According to an ML model of a learned potential, amorphous Se-Si-Te (25 at.% Si and 12 at.% Te, balance Se) has a specific mass of 3.51 g/cc.
According to ML-r2SCAN+rVV10, amorphous Te-As-Se (34 at.% As and 21 at.% Se, balance Te) (remark: a learned potential made the glass) has a ΔE<sub>f</sub> of 0.07 eV/atom.
At the ML model of an optimally tuned hybrid with spin-orbit coupling level, Ga2TaO5 (P1) shows an estimated band gap E<sub>g</sub> of 4.10 eV.
At the ML-r2SCAN level, the (001) surface of Sr2NO3F (C2/c) (from the bulk band edges) shows an ionization potential (IP) of 4.87 eV.
According to ML-r2SCAN+rVV10, monolayer GaS on Pd(100) has an unrelaxed work of separation W<sub>sep</sub> of 1.33 J m⁻².
According to ML-r2SCANh, Ag<sub>2</sub>HgGeTeO<sub>3</sub> (#1) (remark: without LO-TO splitting) has a highest phonon wavenumber at q = 0 (without LO–TO splitting) of 707 cm^-1.
At the ML-r2SCAN+U level, Fe<sub>2</sub>AuSeF<sub>12</sub> (#15) (remark: without LO-TO splitting) shows a highest phonon wavenumber at q = 0 (without LO–TO splitting) of 655 cm^-1.
At the ML-HSE06 level, AlSe<sub>2</sub>F (#2) shows an estimated band gap E<sub>g</sub> of 1.24 eV.
According to ML-HSE06, a Hf<sub>La</sub> center in La<sub>3</sub>CuGeS<sub>7</sub> (#173) (remark: further charges may be stable) has a transition level ε(+1/0) measured from the VBM of 2.19 eV.
At the ML-HSE06 level, HgGeSe (#29) shows an estimated band gap E<sub>g</sub> of 0.49 eV.
At the ML-r2SCAN+U level, CrAgTe2MoO10 (P42/mcm) shows a shear modulus G of 39.6 GPa.
According to ML-r2SCAN+rVV10 with HSE06 band edges, a H<sub>i</sub> center in AgGaP<sub>2</sub>Se<sub>6</sub> (#163) (under the most favorable growth conditions for the defect) (remark: further charges may be stable) has a midgap formation energy of 1.26 eV.
According to ML-RPBE, the (110) surface of ScPd (Pm-3m) has a RPBE E<sub>ad</sub>(CO) of -1.09 eV.
According to ML-r2SCAN+rVV10 with HSE06 band edges, P63/mmc PtSn(10-10) on Fm-3m CaO(100) (remark: this method failed a lab check) has a Φ<sub>Bn</sub> of 2.48 eV.
At the ML-r2SCAN level, amorphous SiMgON (31.4 at.% Si, 7.8 at.% Mg, 41.4 at.% O and 19.5 at.% N) (remark: a learned potential made the glass) shows a DC dielectric constant of 6.67.
According to ML-r2SCAN with HSE06 band edges, the ScSn<sub>2</sub>/SiGe (110) interface (remark: this method failed a lab check) has a Φ<sub>Bn</sub> of 0.57 eV.
According to ML-r2SCAN+rVV10, the (001) surface of Mg3InP3 (Pnma) (from the bulk band edges) has an ionization potential (IP) of 4.21 eV.
According to ML-r2SCAN with hybrid band edges, 4H-SiC covered by a-ScAlO<sub>3</sub> (remark: a learned potential made the glass; this method failed a lab check) has an electron tunneling barrier of 1.01 eV.
At the ML-RPBE level, the (101) surface of Hf7GaN2 (P4/mmm) shows a DFT-RPBE adsorption energy E<sub>ads</sub> of H of -1.04 eV.
According to ML-r2SCAN, YbMo<sub>3</sub>Fe<sub>8</sub> (#160) has an ω<sub>p</sub> of 2.53 eV.
At the ML-r2SCAN level, CuRuIrGe2 (P1) shows an estimated band gap E<sub>g</sub> of 0.00 eV.
At the ML-evGW0 level, Zn<sub>2</sub>Sn<sub>2</sub>As<sub>3</sub>N (#5) shows an estimated band gap E<sub>g</sub> of 0.42 eV.
According to ML-r2SCAN+rVV10, 1L MoSSe (Se side down) contacted by Hf (0001) has an unrelaxed work of separation W<sub>sep</sub> of 2.12 J m⁻².
At the ML-r2SCAN+rVV10 level, a neutral V<sub>Se</sub> center in Ca<sub>6</sub>Mg<sub>2</sub>Sb<sub>2</sub>Se<sub>5</sub> (#166) (μ_Se at the Se-rich limit) shows a formation energy of 5.25 eV.
According to ML-r2SCAN, amorphous Te-P (24 at.% P, balance Te) (remark: a learned potential made the glass) has a DC dielectric constant of 33.6.
According to ML-r2SCAN with HSE06 band edges, the W<sub>2</sub>B/Si (111) interface, with Zn segregated at the interface (remark: this method failed a lab check) has a Φ<sub>Bn</sub> of 0.56 eV.
At the ML-r2SCAN level, Mg<sub>2</sub>PtB<sub>3</sub> (#164) shows a room-temperature resistivity of 20.1 μΩ cm.
At the ML-r2SCAN level, the dilute limit of Ta doping in ruthenium (#194) shows a heat of solution with respect to the pure elemental solute of -0.71 eV.
According to ML-r2SCAN, the (001) surface of CsScHgSe3 (Cmcm) has an ionization potential (IP) of 4.65 eV.
According to ML-r2SCAN+rVV10, PrMg<sub>2</sub> (100)/Sr<sub>2</sub>PdO<sub>3</sub> (001) (remark: this method failed a lab check) has a separation work of 1.61 J m⁻².
At the ML-r2SCAN with HSE06 band edges level, ZrW2 on AlGaN2(000-1) (remark: this method failed a lab check) shows a Φ<sub>Bn</sub> of 0.97 eV.
At the ML-r2SCAN level, amorphous Fe54Co20B26 (remark: a learned potential made the glass; the modulus is about 15% above a fully relaxed glass's) shows a tensile modulus of 192 GPa.